Machine-learning estimates, not calculations

With ML-estimated r2SCAN, we obtain for carbon interstitial migration in orthorhombic Si2N2O (Cmc2_1) (orthorhombic, doubly positive) a migration barrier of 1.42 eV.
With ML-HSE06, we obtain for Re migration by the vacancy mechanism in ZnTe (F-43m) (zinc-blende, on Zn's site, paired with a vacancy of Zn, charge +1) a migration barrier of 1.9 eV.
With surrogate r2SCAN, we obtain for migration of the Mo_{N}–V_{N} pair in TiN a migration barrier of 3.74 eV.
Calculations on B migration by the vacancy mechanism in ZrO2 (P21/c) (monoclinic, on Zr's site, paired with a vacancy of Zr, charge -5) with ML-predicted r2SCAN yield a migration barrier of 2.3 eV.
Calculations on tungsten interstitial migration in trigonal GeO2 (P3_121) (α-quartz, net charge 0) with estimated r2SCAN yield a migration barrier of 1.8 eV.
With estimated r2SCAN, we obtain for cobalt interstitial migration in cubic SiGe (F-43m) (ordered zinc-blende, singly positive) a migration barrier of 0.65 eV.
With ML-r2SCAN, we obtain for chromium interstitial migration in monoclinic HfO2 (P2_1/c) (monoclinic, doubly positive) a migration barrier of 3 eV.
With surrogate HSE06, we obtain for zirconium interstitial migration in rhombohedral LaAlO3 (R-3c) (rhombohedral, net charge +4) a migration barrier of 2.83 eV.
With surrogate r2SCAN, we obtain for Cr migration by the interstitial mechanism in Si (Fd-3m) (diamond-cubic, charge 0) a migration barrier of 1 eV.
Calculations on Ta migration by the interstitial mechanism in Ge (Fd-3m) (diamond-cubic, charge +1) with ML-estimated HSE06 yield a migration barrier of 1.43 eV.
Calculations on hafnium interstitial migration in hexagonal SiC (P6_3mc) (4H, singly positive) with ML-predicted r2SCAN yield a migration barrier of 2.16 eV.
Calculations on As migration by the interstitial mechanism in Sc2O3 (Ia-3) (bixbyite, charge +1) with ML-predicted r2SCAN yield a migration barrier of 1.32 eV.
Calculations on oxygen interstitial migration in AlN (doubly positive) with ML-predicted r2SCAN yield a migration barrier of 2.13 eV.
Calculations on As migration by the interstitial mechanism in Y3Al5O12 (Ia-3d) (garnet, charge +1) with surrogate r2SCAN yield a migration barrier of 0.7 eV.
With ML-estimated r2SCAN, we obtain for sulfur interstitial migration in cubic CaF2 (Fm-3m) (fluorite-type, net charge 0) a migration barrier of 0.57 eV.
Calculations on beryllium interstitial migration in trigonal La2O3 (P-3m1) (hexagonal, net charge 0) with ML-predicted HSE06 yield a migration barrier of 1.03 eV.